Machine-learning estimates for known or invented materials (not simulated directly)

When PdSiAuAl (P4mm) is calculated with ML-r2SCAN, the Fermi-level density of states is 0.27 per eV per atom.